Estimates, from a fitted model

Columns: ML-estimated band gap energy [eV]; ML-estimated atomic volume [Å^3]; ML-estimated melting point [kelvins]; ML-estimated high-frequency relative permittivity
RbGd2Cu0.25Cs0.75S4: 2.7 27.8 1612 4.96
Li5SiGaSe6: 3.1 21.3 1092 4.75
ScKSe2: 2.4 25.8 1592 5.7
Bi2ZnTe (#204): 0.26 31.1 757 18.2
Ge0.95Pb0.05O: 2.3 15.94 969 5.9
Mo4SrCs4O15: 3.9 19.86 1092 3.04
Pb0.51Sn0.49Se: 0.21 27.8 1177 24.7
OsNa2S3: 0.55 19.52 1014 8.6